Predictions of a model fitted to DFT

ML-r2SCAN+rVV10 predicts that monoclinic Li3CsTe2 (C2/m) (at T = 300 K) has an isotope-pure lattice thermal conductivity (LTC) of 1.14 W/m-K.

an ML model of a dielectric-dependent hybrid + spin-orbit coupling gives the K0.5Ag0.5NbO3/PbTiO3 heterojunction on a (001) NdScO3 substrate (remark: this method failed a lab check) a conduction band step from K0.5Ag0.5NbO3 to PbTiO3 of 0.36 eV.

ML-r2SCAN+U+rVV10 gives tetragonal VTaTiO6 (111) (I4_1md) an ionization potential (IP) of 5.56 eV.

ML-DFT-r2SCAN gives a neutral bismuth-site vacancy in cubic BiCdRh (F-43m) (Bi-rich limit) a formation energy of 2.31 eV.

ML-r2SCAN+rVV10 predicts that a film of cubic GaP(110) on rhombohedral Pt2Te3(0001) (remark: this method failed a lab check) has a W_sep of 0.35 J m-2.

ML-r2SCAN+rVV10 predicts that tetragonal Mg2Sr2KO2F5 (I4/mmm) has a bulk elastic modulus of 92 GPa.

ML-r2SCAN+rVV10 gives amorphous Ni80H20 at 2.019 g/cm³ (remark: a learned potential made the glass) a per-atom formation energy of 0.19 eV atom⁻¹.

ML-r2SCAN+rVV10 predicts that Hf0.54Zr0.24Al0.22O1.89 glass (remark: a learned potential made the glass) has a Young modulus of 149 GPa.

ML-DFT-r2SCAN gives Sc3AlGa2O9 (Pnma) an α_V/3 at 300 K of 5.7 ×10⁻⁶ K⁻¹.

ML-DFT-r2SCAN gives monoclinic Al4Ti8GeN2 (001) (P2_1) a vacuum work function of 3.90 eV.

ML-r2SCAN+rVV10 predicts that aluminum silicon oxynitride glass (Si/(Al+Si) = 0.46, N/(N+O) = 0.2) (remark: a learned potential made the glass) has a per-atom formation energy of -2.65 eV atom⁻¹.

ML-HSE06 + spin-orbit coupling gives the MgS0.5625Se0.3125Te0.125/InGaP (In content 87.5%) heterojunction on a (001) InP substrate (remark: this method failed a lab check) a conduction band step from MgS0.5625Se0.3125Te0.125 to In0.875Ga0.125P of -0.85 eV.

ML-DFT-HSE06 gives monoclinic Au5Fe2As3 (Pm) a predicted band gap of 0.00 eV.

ML-DFT-HSE06 predicts that W on Nb's site in CoNbO4 (C2/m) (remark: further charges may be stable) has a (0/1+) charge transition level above the VBM of 2.45 eV.

ML-r2SCAN+rVV10 gives orthorhombic Ba2Ge (210) (Pnma) an ionization potential (IP) of 2.44 eV.

ML-DFT-r2SCAN gives tetragonal Al2RhMg5 (I4/mcm) a plasma frequency ω_p of 4.37 eV.

ML-HSE06 on a learned potential's paths gives vacancy-mediated beryllium self-diffusion in tetragonal BeZn3Te4 (I-42m) (ion charge: 1, path: the easiest) an E_mig of 1.56 eV.

ML-r2SCAN+rVV10 predicts that the interface between Sb(0001) and Cu2O(111) (remark: this method failed a lab check) has a W_sep of 0.77 J m-2.

ML-DFT-HSE06 predicts that tetragonal BeTe2 (I4_122) has a predicted band gap of 1.05 eV.

ML-DFT-r2SCAN gives Fe0.62B0.31N0.07 glass (remark: a learned potential made the glass) a density ρ of 6.92 g cm⁻³.

ML-RPBE gives the (101) surface of LaAuGe (Pnma) a DFT (RPBE) adsorption energy for H* of -0.29 eV.

ML-r2SCAN+D3 gives Te0.81As0.1Al0.09 glass (remark: a learned potential made the glass) a ΔE_form of 0.02 eV atom⁻¹.

ML-DFT-r2SCAN gives GaSb(110) covered by α-FeSi2 an interfacial energy of 1.64 J m-2.

ML-HSE06 + spin-orbit coupling gives the Al0.8125Ga0.1875As0.25Sb0.75/GaPSb (Sb content 75%) heterojunction on a (001) In0.125Al0.875Sb substrate (remark: this method failed a lab check) a valence band step from GaP0.25Sb0.75 to Al0.8125Ga0.1875As0.25Sb0.75 of -0.39 eV.

ML-r2SCAN+rVV10 gives monoclinic KCsGeS3 (C2/m) a conduction-band effective mass of 1.23 m₀.

an ML model of a learned potential predicts that amorphous Sb60Al28Ta12 oxide has a density ρ of 4.52 g cm⁻³.

ML-DFT-r2SCAN gives monoclinic ZnAlSbAs (P2_1/c) an average lattice thermal conductivity κ_L at 300 K without isotope scattering (Boltzmann transport equation, r2SCAN) of 4.6 W/m-K.

ML-r2SCAN+rVV10 predicts that the interface between Al(001) and MgSiN2(100) (remark: this method failed a lab check) has a W_sep of 2.04 J m-2.

ML-r2SCAN+rVV10 predicts that trigonal NbTi2Se6 (P-31m) has a plasma frequency ω_p of 2.68 eV.

ML-RPBE predicts that trigonal Pd2IrSi6 (01-12) (P-3m1) has a DFT (RPBE) adsorption energy for H* of -0.17 eV.

ML-DFT-r2SCAN gives orthorhombic BeMg3Te4 (Pmn2_1) a r2SCAN high-frequency relative permittivity of 5.45.

ML-r2SCAN+U gives monoclinic TiAlBiSrO6 (Pc) a modulus of elasticity in shear of 87 GPa.